Rough figures, taken from calculations and perturbed at random

formula  space group  case  theory  remark  result
polar orthorhombic HfO2  -  nearest-neighbor pair of a vacant O site and F at an O site  approximate HSE06  -  binding energy (positive if they attract) (F_O(+1) + v_O(+1) → F_O–v_O(+2)) -0.32 eV
4H-SiC  P63mc  S at a site normally held by C with the Si vacancy as its nearest neighbour  approximate HSE06  S_C–v_Si can rearrange into a lower defect; v_Si can rearrange into a lower defect  fixed-charge binding energy (q = 0) 4.52 eV